Neural-network predictions for known or invented materials (not first-principles results)

Q: What does ML-r2SCAN+D3 give for amorphous Ge0.43Te0.23Se0.19S0.15 (remark: a learned potential made the glass)?
A: The estimated band gap E_g excluding band-tail states is 1.30 eV.

Task: estimate the ML-HSE06 hybrid DFT result for amorphous silicon yttrium scandium oxynitride (Y/(Si+Y+Sc) = 0.16, Sc/(Si+Y+Sc) = 0.16, N/(N+O) = 0.3) (remark: a learned potential made the glass).
Answer: estimated bandgap with tail states 4.46 eV

Q: What does ML-r2SCAN meta-GGA give for ZnO (0001) covered by Ni2Ge?
A: The interfacial energy γ is 1.42 J m-2.

Q: What does ML-r2SCAN+rVV10 with HSE06 band edges give for NdPt2 (111)/CaGa2As2 (11-20) (remark: this method failed a lab check; 4f levels left out)?
A: The Schottky barrier Φ_n is 0.82 eV.

Task: estimate the ML-r2SCAN on a learned potential's paths result for N migration by the vacancy mechanism in Zn3MnVN4 in Cmc21 (path: the easiest).
Answer: migration energy 1.42 eV

Task: estimate the ML-r2SCAN meta-GGA result for Pd3NiAs2 in #25.
Answer: estimated E_gap 0.00 eV

Task: estimate the ML-r2SCAN+rVV10 result for amorphous Si66Ge22Hf12 oxide (remark: a learned potential made the glass).
Answer: Young's modulus (Y) 63 GPa

Q: What does ML-r2SCAN+rVV10 with HSE06 band edges give for SrH2 (100)/tetragonal ZrO2 (100), coincidence cell 2?
A: The valence band step from the substrate to the film is 1.72 eV.

Task: estimate the ML-HSE06 hybrid DFT result for ThV2O6 in #12.
Answer: estimated E_gap 2.81 eV

Q: What does ML-r2SCAN+rVV10 give for Ag3AsS3 (11-20)/ZrSiO4 (100) (remark: this method failed a lab check)?
A: The work of separation per unit area is 0.60 J m-2.

Task: estimate the ML-r2SCAN and r2SCAN+rVV10 result for RbIn5Te8 in #119.
Answer: static dielectric constant κ 13.9

Q: What does ML-r2SCAN+rVV10 with HSE06 band edges give for VB2 (10-11)/rhombohedral CuAlO2 (01-12) (remark: this method failed a lab check)?
A: The Schottky barrier Φ_n is 1.55 eV.

Task: estimate the ML-r2SCAN meta-GGA result for SrNdGaSnO6 in Pc.
Answer: bulk modulus K 175 GPa

Q: What does ML-HSE06 hybrid DFT give for germanium on the antimony site (Ge_Sb) in Hf2Pd2AlSb in #122 (remark: further charges may be stable)?
A: The ε(-1/0) − E_v is 0.02 eV.

Q: What does ML-r2SCAN meta-GGA give for Y6Cr2Zn in Immm?
A: The bulk modulus K is 47.8 GPa.

Task: estimate the ML-r2SCAN+U and HSE06 result for BaNiFeF7 in #9.
Answer: static dielectric constant κ 9.3

Task: estimate the ML-r2SCAN meta-GGA result for Al and Ni on each other's sites in NiAl12 in Im-3 (charge: 0).
Answer: formation energy of a pair of neighbouring anti-site defects 1.73 eV

Q: What does ML-HSE06 hybrid DFT give for Cs3Li2UBr9 in #164?
A: The estimated E_gap is 2.94 eV.

Q: What does ML-r2SCAN with HSE06 band edges give for Si (111) covered by TiAl (remark: this method failed a lab check)?
A: The Schottky barrier Φ_n is 0.33 eV.

Task: estimate the ML-r2SCAN meta-GGA result for a (102)-oriented Mo2AuGaTe4 surface in #121.
Answer: IP 4.75 eV

Task: estimate the ML-r2SCAN+rVV10 with HSE06 band edges result for Ba2PdF6 (100)/CaHCl (001).
Answer: valence band step from the substrate to the film -1.18 eV

Task: estimate the ML-r2SCAN, quasi-harmonic to first order result for Zr6Ta2RbC2Tc7 in #9.
Answer: direction-averaged linear expansion coefficient α_L(300 K) computed with the r2SCAN functional 5.9 ppm/°C

Task: estimate the ML-r2SCAN meta-GGA result for ThRhIn in #42.
Answer: estimated E_gap 0.00 eV

Task: estimate the ML-r2SCAN meta-GGA result for CrCu4Sn in F-43m.
Answer: ΔH_f 0.05 eV/atom

Q: What does ML-DFT-LDA give for Sr2PdAu3Al4 in P-4m2?
A: The estimated E_gap is 0.00 eV.

Task: estimate the ML-r2SCAN, quasi-harmonic to first order result for Ti4RhCo5 in #123.
Answer: direction-averaged linear expansion coefficient α_L(300 K) computed with the r2SCAN functional 7.9 ppm/°C

Q: What does ML-r2SCAN meta-GGA give for Sc2TaRu5B2 in #127?
A: The estimated E_gap is 0.00 eV.

Q: What does ML-r2SCAN meta-GGA give for a (100)-oriented Ca4Mn2Nb3GaMo2N9 surface in #35?
A: The γ_surf is 1.47 J m-2.

Q: What does ML-r2SCAN meta-GGA give for Mg6InGaB2 in #225?
A: The bulk modulus K is 59 GPa.

Task: estimate the ML-DFT (PBEsol) result for MnSnTeO in #187.
Answer: ΔH_f -0.57 eV/atom

Q: What does ML-r2SCAN with HSE06 band edges give for AlGaN2 (000-1) covered by InBi (remark: this method failed a lab check)?
A: The Schottky barrier Φ_n is 2.76 eV.

Q: What does ML-r2SCAN+rVV10 give for GaSiSe3 in #12?
A: The elastic shear modulus is 16.6 GPa.